These notes report only estimates from a machine-learned model of what the named methods would give, not calculations or measurements. Some random noise has been added.

ML-predicted HSE06 predicts the neutral-pair binding energy for Mo on the Ge sublattice paired with an extra F atom between lattice sites at nearest-neighbour distance in Ge to be about 1.7 eV.
ML-predicted HSE06 predicts the binding energy (energy released when two neutral defects form a neutral pair) for SiGe with the B_i defect sitting right next to the Nb-on-Si substitution to be about 2.0 eV.
The value we adopt for the ML-predicted HSE06 total neutral-cluster binding energy of a cluster of one P and two S substituted next to a vacancy in germanium is 6.1 eV.
According to ML-predicted HSE06, the binding energy (energy released when two neutral defects form a neutral pair) for the nearest-neighbour configuration of Cd on the Si sublattice and the Ca_Si substitutional defect in silicon equals 2.00 eV.
Note that the ML-predicted HSE06 total binding energy (fully separated minus clustered, neutral charge states throughout) for the dopant-decorated vacancy P2SV in Ge (Fd-3m) is 5.1 eV.
